Au in Cu at 700 K
functional: ML-r2SCAN meta-GGA
free energy of solute segregation to grain boundaries: -0.32 eV

In solute in Pd at 900 K
functional: ML-r2SCAN meta-GGA
free energy of solute segregation to grain boundaries: -0.09 eV

Al in Au at 600 K
functional: ML-r2SCAN meta-GGA
free energy of solute segregation to grain boundaries: -0.29 eV

tellurium in hexagonal close-packed cobalt at 600 K
functional: ML-r2SCAN meta-GGA
free energy of solute segregation to grain boundaries: -0.77 eV

S in Al at 850 K
functional: ML-r2SCAN meta-GGA
free energy of solute segregation to grain boundaries: -1.02 eV

Sr solute in Cu at 450 K
functional: ML-r2SCAN meta-GGA
free energy of solute segregation to grain boundaries: -1.99 eV

Y solute in Ir at 700 K
functional: ML-r2SCAN meta-GGA
free energy of solute segregation to grain boundaries: -1.46 eV

V in Ta at 600 K
functional: ML-r2SCAN meta-GGA
free energy of solute segregation to grain boundaries: -0.36 eV

Pd solute in Al at 900 K
functional: ML-r2SCAN meta-GGA
free energy of solute segregation to grain boundaries: -0.36 eV

Sb in Ta at 650 K
functional: ML-r2SCAN meta-GGA
free energy of solute segregation to grain boundaries: -0.71 eV

Au solute in Pd at 600 K
functional: ML-r2SCAN meta-GGA
free energy of solute segregation to grain boundaries: -0.16 eV

Zr solute in Mo at 550 K
functional: ML-r2SCAN meta-GGA
free energy of solute segregation to grain boundaries: -0.63 eV

As solute in Pt at 800 K
functional: ML-r2SCAN meta-GGA
free energy of solute segregation to grain boundaries: -0.67 eV

Ru solute in Mo at 700 K
functional: ML-r2SCAN meta-GGA
free energy of solute segregation to grain boundaries: -0.94 eV

barium in hexagonal close-packed cobalt at 750 K
functional: ML-r2SCAN meta-GGA
free energy of solute segregation to grain boundaries: -2.04 eV

Se solute in Ta at 750 K
functional: ML-r2SCAN meta-GGA
free energy of solute segregation to grain boundaries: -1.66 eV

Sr solute in Ti at 800 K
functional: ML-r2SCAN meta-GGA
free energy of solute segregation to grain boundaries: -0.47 eV

Ta solute in Rh at 700 K
functional: ML-r2SCAN meta-GGA
free energy of solute segregation to grain boundaries: -0.18 eV

Si solute in Ni at 500 K
functional: ML-r2SCAN meta-GGA
free energy of solute segregation to grain boundaries: -0.41 eV

Re solute in Ta at 900 K
functional: ML-r2SCAN meta-GGA
free energy of solute segregation to grain boundaries: -0.13 eV

Na solute in Ta at 600 K
functional: ML-r2SCAN meta-GGA
free energy of solute segregation to grain boundaries: -1.02 eV

germanium in hexagonal close-packed cobalt at 600 K
functional: ML-r2SCAN meta-GGA
free energy of solute segregation to grain boundaries: -0.29 eV

Li in hcp Co at 650 K
functional: ML-r2SCAN meta-GGA
free energy of solute segregation to grain boundaries: -0.19 eV

Zr solute in Mo at 700 K
functional: ML-r2SCAN meta-GGA
free energy of solute segregation to grain boundaries: -0.61 eV